Machine-learning estimates, not calculations

* alpha-gallium nitride, C in an interstitial position paired with K in an interstitial position (C(i)–K(i)): surrogate HSE06 binding energy (positive if they attract) (C_i(0) + K_i(+1) → C_i–K_i(+1)) 0.56 eV
* α-quartz silica, F in an interstitial position paired with an O interstitial (F(i)–O(i)): ML-HSE06 (remark: shallow levels aren't counted) transition level above valence band (-1/-3) 5.3 eV
* baddeleyite-type hafnia, B substitutional on Hf paired with an In substitutional on Hf (BHf–InHf): estimated HSE06 (remark: shallow levels aren't counted) transition level above valence band (+1/0) 0.63 eV
* zinc blende gallium phosphide, Ge substitutional on Ga paired with a Se substitutional on P (GeGa–SeP): estimated HSE06 binding energy (positive if they attract) (between neutral defects) 0.04 eV
* diamond cubic silicon, substitutional Pt dopant paired with Be in an interstitial position (Pt(Si)–Be(i)): surrogate HSE06 binding energy (positive if they attract) (Pt_Si(0) + Be_i(+2) → Pt_Si–Be_i(+2)) 0.72 eV
* gallium antimonide-I, Ga monovacancy paired with C in an interstitial position (V(Ga)–C(i)): ML-predicted HSE06 (remark: shallow levels aren't counted) transition level above valence band (+1/-1) 0.21 eV
* θ-aluminum oxide, Cd substitutional on Al paired with vanadium in an interstitial position: estimated HSE06 binding energy (positive if they attract) (Fermi level at the conduction band's bottom) 0.31 eV
* beta-Si3N4 (space group P63/m), C on Si's site next to Li on Si's site: surrogate HSE06 (remark: shallow levels aren't counted) transition level above valence band (0/-1) 1.36 eV
* bixbyite yttria (space group Ia-3), migration of the Ar interstitial, q = -2: surrogate HSE06 migration barrier 1.61 eV
* alpha-SnO (space group P4/nmm), C on Sn's site next to Cd on Sn's site: ML-predicted HSE06 (remark: shallow levels aren't counted) transition level below conduction band (+2/0) 0.54 eV
* monoclinic zirconium dioxide (space group P21/c), Hf substitutional on Zr paired with N in an interstitial position (Hf(Zr)–N(i)): ML-predicted HSE06 binding energy (positive if they attract) (Hf_Zr(0) + N_i(+1) → Hf_Zr–N_i(+1)) 0.01 eV
* wurtzite beryllium oxide (space group P63mc), Te–vacancy pair moving on the O sublattice, q = +2: ML-r2SCAN migration barrier 4.12 eV
* wurtzite ZnO (space group P63mc), Ca on Zn's site next to P on O's site: surrogate HSE06 binding energy (positive if they attract) (Fermi level at the conduction band's bottom) -0.39 eV
* bixbyite In2O3 (space group Ia-3), Ge on In's site next to interstitial Be: ML-HSE06 binding energy (positive if they attract) (Ge_In(+1) + Be_i(+2) + 2 e⁻ → Ge_In–Be_i(+1)) -0.17 eV
* zinc blende gallium arsenide (space group F-43m), Lu substitutional on Ga paired with a Te substitutional on As (LuGa–TeAs): ML-HSE06 binding energy (positive if they attract) (Lu_Ga(0) + Te_As(+1) → Lu_Ga–Te_As(+1)) 0.05 eV
* 2H-tungsten diselenide (space group P63/mmc), Ga substitutional on W paired with a Ge substitutional on W (GaW–GeW): ML-estimated HSE06 (remark: shallow levels aren't counted) transition level above valence band (0/-1) 0.26 eV